crystal  space group  functional  remark  highest optical phonon frequency at Γ [cm⁻¹]
KGaMn2O6  Fm-3m, cubic  ML-r²SCAN+U  without LO-TO splitting  747
TiN2O6  P-1, triclinic  ML-r²SCAN+U  without LO-TO splitting  1581
CaAu2O6  P42/mnm, tetragonal  ML-r²SCAN+U  without LO-TO splitting  717
Cs4CuAgAs2  C2/m, monoclinic  ML-r²SCAN+rVV10  without LO-TO splitting  257
K3Cu2PdF9  P4/mmm  ML-r2SCAN  without LO-TO splitting  526
Ba2EuScO5  P-3, trigonal  ML-PBEsol+U  without LO-TO splitting  625
Ba2DySbO6  Fm-3m  ML-r2SCAN  without LO-TO splitting  774
K4Ba3In2Ag2P6  Pnnm, orthorhombic  ML-r²SCAN+rVV10  without LO-TO splitting  300
Zr3TiGe4O12  Pm  ML-r²SCANh  without LO-TO splitting  789
BiNb2ScO6  R3, rhombohedral  ML-r²SCAN+U  without LO-TO splitting  669
CaY2ZrO6  R3  ML-r2SCAN  without LO-TO splitting  639
Ag3F8  P21/c  ML-r²SCAN+U  without LO-TO splitting  593
SrLaNaTe2Se  Cmcm, orthorhombic  ML-r²SCAN+rVV10  without LO-TO splitting  196
SrCa2HgGeS6  P31, trigonal  ML-r²SCAN+rVV10  without LO-TO splitting  413
Mo3Bi  C2/m  ML-r2SCAN  without LO-TO splitting  281
NiGeO2  C2/m, monoclinic  ML-r²SCAN+U  without LO-TO splitting  681